A fitted model's guesses

We ran ML-hybrid DFT (HSE06) on substitutional Mg on the Al site in GaAlP2 in R3m, #160 (remark: further charges may be stable) and found that its transition level ε(0/−) measured from the VBM is 0.05 eV.

When antisite Cu on the Zn sublattice in BaZnCu4SnS6 in I-42m, #121 is calculated with ML-DD-RSH-CAM (remark: further charges may be stable), the transition level ε(0/−) measured from the VBM is 0.89 eV.

When substitutional Mn on the Zn site in CdZnS4 in P-4, #81 is calculated with ML-r2SCAN+rVV10 with HSE06 band edges (remark: further charges may be stable), the transition level ε(0/−) measured from the VBM is 2.40 eV.

When substitutional N on the Te site in TeO2 in P41212, #92 is calculated with ML-DD-RSH-CAM (remark: further charges may be stable), the transition level ε(0/−) measured from the VBM is 1.78 eV.